Surrogate-model predictions

Q: What does estimated r²SCAN+rVV10 give for Im-3m V(111)/Fm-3m MgS(100) (remark: this method failed a lab check: work of separation)?
A: The interfacial work of separation is 1.72 J m-2.

Q: What does estimated r²SCAN+rVV10 give for P4/mbm Ta3B2(100)/Pa-3 RuTe2(100) (remark: this method failed a lab check: work of separation)?
A: The interfacial work of separation is 2.53 J m-2.

Q: What does estimated r²SCAN+rVV10 give for the B-terminated W2B(001)–Cr(110) interface (remark: this method has passed no lab check, and failed one on pairs that react)?
A: The interfacial work of separation is 4.96 J m-2.

Task: estimate the estimated r²SCAN+rVV10 result for Fm-3m Th(111)/P4/mmm NbRu(101).
Answer: interfacial work of separation 3.43 J m-2

Q: What does estimated r²SCAN+rVV10 give for P6222 NbSi2(10-10)/I4/mmm WSi2(001)?
A: The interfacial work of separation is 3.4 J m-2.

Task: estimate the estimated r²SCAN+rVV10 result for Fm-3m Ir(100) on C2/c LaNbO4(010) (remark: this method failed a lab check: work of separation).
Answer: interfacial work of separation 1.13 J m-2

Task: estimate the estimated r²SCAN+rVV10 result for Pnnm Zr2Se(110)/Cmcm Fe3Al2Si4(010).
Answer: interfacial work of separation 3.47 J m-2

Task: estimate the estimated r²SCAN+rVV10 result for P63/mmc V2AlC(0001)/Cmcm SrSn(001).
Answer: interfacial work of separation 2.1 J m-2

Task: estimate the estimated r²SCAN+rVV10 result for Fm-3m LiI(111)/P-31m InSiTe3(0001).
Answer: interfacial work of separation 0.34 J m-2

Task: estimate the estimated r²SCAN+rVV10 result for the β-gallia-type Ga2O3(100)–Ce(111) interface (remark: this method failed a lab check: a work of adhesion's change between two substrates).
Answer: interfacial work of separation 1.53 J m-2

Task: estimate the estimated r²SCAN+rVV10 result for R-3m KLaO2(10-14) on F-43m GaSb(110).
Answer: interfacial work of separation 0.41 J m-2

Q: What does estimated r²SCAN+rVV10 give for P213 PdGa(110)/P213 RhSi(100)?
A: The interfacial work of separation is 2.69 J m-2.